Estimates, from a fitted model

Table. ML-estimated band gap E_g [electron volts].
HgRbPSe3 (P21/c, monoclinic): 2.1
P0.8S0.2: 1.4
neodymium zinc phosphide NdZn3P3: 0.50
AgIS4 (I41/a, tetragonal): 2.1
LiTb3Br2O4: 5.4
strontium bismuth oxide SrBi2O4: 3.1
V2W2O9: 1.7
Ca0.4Sr1.6FePtO6: 0.8